Approximate values from a learned model for real and hypothetical materials (not simulated directly):

compound, space group, case, functional, ionisation energy [eV]
F3H3Po2Te, "Pca2_1, orthorhombic", (100) face, ML-r²SCAN+rVV10, 5.97
Be3CdSe4, "C2, monoclinic", (100) face, ML-r²SCAN+rVV10, 6.21
Mg2Na2O3, "R-3m, rhombohedral", (0001) face, ML-r2SCAN, 2.05
Mg4Te5Zn, "P3m1, trigonal", (11-20) face, ML-r2SCAN, 5.90
Ba2RaTe3, "C2/c, monoclinic", (20-1) face, ML-r²SCAN+rVV10, 4.47
Be4KP3, "P4/mmm, tetragonal", (101) face, ML-r2SCAN, 3.62
MoN2, Pnma, (111) surface, ML-r2SCAN, 5.40
Al4CuGaO8, "F-43m, cubic", (211) face, ML-r2SCAN, 4.17
C44H30N4, P-1, (02-1) surface, ML-r2SCAN, 4.97
AmCaO4, "P2_1/c, monoclinic", (11-2) face, ML-r2SCAN, 5.98
Ir2S3Sn3, "R-3, rhombohedral", (0001) face, ML-r²SCAN+rVV10, 5.16
K3NaHf2O6, C2/m, (010) surface, ML-r2SCAN, 3.65
BrRhSe, "R3m, rhombohedral", (0001) face, ML-r²SCAN+rVV10, 5.79
CuLu2RbSe4, "Cmcm, orthorhombic", (130) face, ML-r2SCAN, 4.36
Ag2MgSe2SnTe2, "C2, monoclinic", (100) face, ML-r²SCAN+rVV10, 5.30
F10Hg2Mg2Ni, "P-31m, trigonal", (10-11) face, ML-r2SCAN, 7.68
BaCsMoO6Sc, "P1, triclinic", (001) face, ML-r2SCAN, 3.56
NpO6Rb2Zr, "Fm-3m, cubic", (110) face, ML-r2SCAN, 5.40
Al3NO3, "P6_3/m, hexagonal", (21-31) face, ML-r2SCAN, 5.46
BaHgTe2, I4/mcm, (112) surface, ML-r²SCAN+rVV10, 4.94
Ba4Sr6Bi10S15O10, P21, (120) surface, ML-r2SCAN, 4.56
Cd2Hg3Mg3Se8, "P1, triclinic", (110) face, ML-r²SCAN+rVV10, 6.11
YGaSeO6, Cm, (001) surface, ML-r2SCAN, 6.52
IrKSe2, "R-3m, rhombohedral", (10-14) face, ML-r²SCAN+rVV10, 3.88
Li2GeSe3, Cmc21, (100) surface, ML-r²SCAN+rVV10, 5.90
LiLaS2, P21/c, (001) surface, ML-r2SCAN, 5.58
Cs2InAs2, Ibam, (110) surface, ML-r2SCAN, 2.02
Ag2GaSe2Te2Tl, "Pc, monoclinic", (010) face, ML-r2SCAN, 5.36
AlHg2LiS4, "I-4, tetragonal", (110) face, ML-r2SCAN, 6.32
KSr2Br5, I4/mcm, (102) surface, ML-r²SCAN+rVV10, 6.54
B6Be2Li6O15Zn, "C2/c, monoclinic", (110) face, ML-r2SCAN, 6.02
Mo3O12Sc2, "C2/c, monoclinic", (110) face, ML-r2SCAN, 8.76